| crystal | space group | method | perceptual lightness L* |
|---|---|---|---|
| Y6AuTe3S2 | C2/m | ML-r²SCAN+rVV10 | 63.8 |
| Sn3OS2 | I4/mcm | ML-r²SCAN+rVV10 | 72.3 |
| Y2ThAgC | P4/mmm | ML-DFT (r2SCAN) | 73.1 |
| La2IrSi2 | C2/m | ML-DFT (r2SCAN) | 73.0 |
| Ca2MgCu4Ge3 | P-4m2 | ML-DFT (r2SCAN) | 77.4 |
| BaYSn6 | P4/nmm | ML-DFT (r2SCAN) | 87.6 |
| Na4LaYIn4Ga | Pnnm | ML-DFT (r2SCAN) | 81.3 |
| BaLa2Fe9 | R-3m | ML-DFT (r2SCAN) | 79.2 |
| PtAg2Ga8 | Immm | ML-DFT (r2SCAN) | 88.5 |
| Zn2Pt2Sn | Immm | ML-DFT (r2SCAN) | 78.3 |
| NdNiBi2Pt | Amm2 | ML-DFT (r2SCAN) | 78.0 |
| Hf2Mo3Si4 | P21/c | ML-DFT (r2SCAN) | 75.1 |
| MgCo | R-3m | ML-r²SCAN+rVV10 | 80.6 |
| Ni8GeAs2 | Immm | ML-DFT (r2SCAN) | 79.7 |
| TaNbMo2Rh4 | Im-3m | ML-DFT (r2SCAN) | 83.4 |
| HfPt9Cu2 | P4/mmm | ML-DFT (r2SCAN) | 83.6 |
| CaHf8Rh8Au7 | P4/nmm | ML-DFT (r2SCAN) | 72.2 |
| SrMgAu2P2 | P-3m1 | ML-DFT (r2SCAN) | 69.0 |
| V2PdPt2Rh | Pmmm | ML-DFT (r2SCAN) | 84.7 |
| Ba2Pt3InSi4 | P-4m2 | ML-DFT (r2SCAN) | 75.1 |
| Gd2PtAl6Si4 | R-3m | ML-DFT (r2SCAN) | 75.7 |
| CrMn2CoN | P4/mmm | ML-DFT (r2SCAN) | 74.8 |
| YAuPdGe2 | P4/nmm | ML-DFT (r2SCAN) | 75.3 |
| Sr2PtGe | R3m | ML-r²SCAN+rVV10 | 76.7 |
| CrAgNiIn | Pmmm | ML-DFT (r2SCAN) | 77.3 |
| Mo4Ge3Si | R3 | ML-DFT (r2SCAN) | 74.9 |
| Sr2BaMg5 | I4/mmm | ML-DFT (r2SCAN) | 83.7 |
| Sc2Rh3Ir | P63/mmc | ML-DFT (r2SCAN) | 84.1 |
| NpCo4 | C2/m | ML-DFT (r2SCAN) | 81.3 |
| Zn5Fe2CoPd2 | Amm2 | ML-DFT (r2SCAN) | 81.1 |
| Zr2AgGa6 | Fm-3m | ML-DFT (r2SCAN) | 80.4 |
| TaNiIrPd | Pmmm | ML-DFT (r2SCAN) | 83.2 |